Estimated by a model fitted to DFT

Compound & Functional & Remark & Work of separation [J/m²] \\
\hline
cubic Li$_{3}$Sb(110) on an orthorhombic Ca$_{3}$AsN(100) substrate & surrogate r2SCAN+rVV10 & - & 1 \\
R-3m NiCl2(0001) on Fm-3m Xe(100) & surrogate r2SCAN+rVV10 & - & 0.16 \\
I4/mmm In(101) on C2/c Ta2O5(100) & surrogate r2SCAN+rVV10 & this method failed a lab check: work of separation & 0.56 \\
C2/m Zn2V2O7(111) on I-42d CaGeN2(110) & surrogate r2SCAN+rVV10 & - & 1.35 \\